ML-DFT (r2SCAN) predicts that the (101) surface of NiZn (P4/mmm) has a H adsorption energy (r2SCAN) of -0.68 eV.
ML-r²SCAN+rVV10 predicts that amorphous Sb37Fe16Mg10Se37 (remark: a learned potential made the glass) has an energy of formation ΔEf of -0.31 eV/atom.
an ML model of a dielectric-dependent hybrid + spin-orbit coupling gives the β-Al1.5In0.25Ga0.25O3/β-Al1.25Ga0.75O3 heterojunction, pseudomorphic on β-AlGaO3(−201) (remark: this method failed a lab check) a conduction band step from β-Al1.5In0.25Ga0.25O3 to β-Al1.25Ga0.75O3 of 0.08 eV.
ML-DFT (r2SCAN) predicts that crystalline Nb3TaN4 on amorphous HfO2 with 4.5 O/nm² between them (remark: a learned potential made the glass; this method failed a lab check) has a WF_eff of 4.76 eV.